# Predictions of a model fitted to DFT for known or invented materials (not first-principles results)

When Sr8AsP3Br4 (R-3m) is calculated with ML-r²SCAN+rVV10, the ΔHf (incl. SOC) is -1.85 eV/atom.
When Ni5Zn3 (Cmmm) is calculated with ML-DFT (r2SCAN), the quasi-static Q_LSPR (−ε1/ε2) at 633 nm is 0.59.
When TaVIn3Co (R-3m) is calculated with ML-DFT (r2SCAN), the volumetric mass density is 9.5 g cm⁻³.
When Sn5Mg2Sr5 (C2/m) is calculated with ML-DFT (r2SCAN), the lowest plasma frequency ωp is 1.23 eV.